Estimates from a network trained on simulations.

When Mg3ZrNi4 (R-3m) is calculated with ML-r2SCAN, the bulk elastic modulus is 108 GPa.

We ran ML-r2SCAN on AlAuBaGe$_2$ (I4mm) and found that its bulk elastic modulus is 68 GPa.